# Values estimated by a neural network for known or invented materials

We ran ML-r2SCAN+rVV10 on triclinic CdMn3Pb3Se14Sr6 (P1) and found that its theoretical density is 5.68 g/cm3.